Within ML-r2SCAN+rVV10, Y6AgTe6As3Se3 in P-3m1 is found to have a binding energy per atom relative to free atoms (SOC included) of 4.58 eV atom⁻¹.
C10H6INO2 in P-1 was studied in ML-r2SCAN+rVV10, where its minimum lattice contribution to the thermal conductivity equals 0.690 W/mK.
Na3TiP3O9N in P1 was studied in ML-r2SCAN+U, where its C11 equals 116 GPa.
Within ML-r2SCAN+U shifted to the HSE06 gap, NiZnTaO6 in P4_2nm is found to have an optical absorption edge at 10 μm⁻¹ (direct transitions only) of 1.94 eV.